Properties predicted by machine learning for known or invented materials (not calculations):

* amorphous Lu83Al17 oxide: ML-r²SCAN with HSE06's shift (remark: a learned potential made the glass; this method failed a lab check) predicted optical band gap Eg from the Tauc plot 5.11 eV
* Tl(0001) on Hf-ended SrHfO3(101) (orthorhombic perovskite structure): ML-r²SCAN+rVV10 (remark: this method failed a lab check) work of separation 0.66 J m-2
* W3CaS4 (P-1), neutral V_S, S-rich growth conditions: ML-r²SCAN E_form 3.55 eV
* amorphous 62.6Y2O3-37.4ZrO2 (mol%): ML-r²SCAN+rVV10 (remark: a learned potential made the glass) gravimetric density 5.20 g/cm³
* GaPt4Ba2As3 (P-4m2): ML-r²SCAN bare plasma frequency ωpl 4.06 eV
* BaRb2O2 (P-3m1), F_O, under the most favorable growth conditions for the defect: ML-r²SCAN with HSE06 band edges (remark: further charges may be stable) defect formation energy E^f for a mid-gap Fermi level -0.25 eV
* amorphous 71CaO-24MgO-5HfO2 (mol%): ML-r²SCAN+rVV10 (remark: a learned potential made the glass) formation energy -3.02 eV/atom
* VPrF6 (C2/m): ML-r²SCAN+U effective mass of electrons 14.2 mₑ
* SrLa2O4 (P21/c), N on O's site: ML-HSE (remark: further charges may be stable) (0/-1) defect level above the top of the valence band 2.24 eV
* (01-12)-oriented Si2MnCN2 surface (P-3m1): ML-r²SCAN γ_surf 1.58 J m-2
* ZrCuLa2O6 (P21/m): ML-r²SCAN+rVV10 predicted band-gap energy 0.93 eV
* α-tungsten, dilute Rh solute: ML-r²SCAN E_sol relative to the pure solute element 0.97 eV
* ordered Cd0.5Zn0.5Se (I-42d), Li_Zn: ML-r²SCAN+rVV10 with HSE06 band edges (remark: further charges may be stable) (0/-1) defect level above the top of the valence band 0.07 eV
* In5Sn2Ti4 (P2221): ML-r²SCAN E_form -0.23 eV/atom
* TaZrMg2N4 (P2/m): ML-r²SCAN shear modulus μ 157 GPa
* arsenic oxychloride (P212121): ML-r²SCAN+U E_form -1.09 eV/atom
* Hg0.25Cd0.75Se0.0625Te0.9375/CdTe, (001) orientation, at the in-plane lattice constant of CdTe: ML-HSE06 + spin-orbit coupling (remark: this method failed a lab check) band offset CBM(CdTe) − CBM(Hg0.25Cd0.75Se0.0625Te0.9375) 0.41 eV
* PbPtO4 (P2/c): ML-HSE (remark: without LO-TO splitting) highest Γ-point phonon frequency 703 cm⁻¹
* InW in contact with HfSiO4, with 2 interfacial O atoms per nm²: ML-r²SCAN (remark: a learned potential made the glass) unrelaxed work of separation 0.80 J m-2
* F-43m GaSb(110) grown on Pnma CaZrO3(010): ML-r²SCAN+rVV10 with HSE06 band edges band offset VBM(GaSb) − VBM(CaZrO3) 3.65 eV
* HfZnCu2Te4 (I-4), H_i: an ML model of the study of a defect (r²SCAN, against HSE06's band edges) (remark: further charges may be stable) ΔEf of the defect at midgap under optimal growth conditions for its formation 1.50 eV
* UTl2O2Cl4 (C2/m): ML-HSE predicted band-gap energy 3.44 eV
* lithium tetrabromogallate (P21/c): ML-DD-r²SCANH with spin-orbit coupling predicted band-gap energy 6.18 eV
* TiN(001) on Ti-ended PbTiO3(100) (tetragonal perovskite structure): ML-r²SCAN+rVV10 with HSE06 band edges Schottky barrier to the conduction band 0.34 eV
* Sn5SrCa4O15 (P-1): ML-r²SCAN static relative permittivity 17.1
* PtK2Sb2 (Pbcn): ML-r²SCAN and r²SCAN+rVV10 static relative permittivity 14.4
* Zn7CdCo7CuSi14O44 (C2/c), at 300 K: ML-r²SCAN+U lattice thermal conductivity without isotope scattering 3.02 W/mK
* P63/mmc Ti2AlC(0001) covered by I4/mmm NbGa3(001): ML-r²SCAN+rVV10 (remark: this method failed a lab check) work of separation 4.36 J m-2
* Co2Si on Si(111), with segregated As: ML-r²SCAN specific interfacial energy 0.34 J m-2
* Zr4GaN2 (Cmcm), (010) surface: ML-GGA-PBEsol workfunction 3.55 eV
* amorphous 63SnO2-26.7In2O3-10.3Al2O3 (mol%): ML-r²SCAN (remark: a learned potential made the glass) static relative permittivity 14.6
* Al2AsTe4 (P4/nnc): ML-r²SCAN+rVV10 (remark: without LO-TO splitting) highest Γ-point phonon frequency 371 cm⁻¹